LiPtRhO4 (space group P21/m), Se on O's site by an ML model of the study of a defect (r²SCAN, against HSE06's band edges, with one trapped carrier's self-interaction removed) (remark: further charges may be stable) → defect formation energy (DFE) with E$_F$ at the center of the band gap, under defect-favoring growth conditions 2.19 eV
La2Y4MgBeGa2O14 (space group P21) by ML-DFT-r2SCAN → estimated band gap 4.52 eV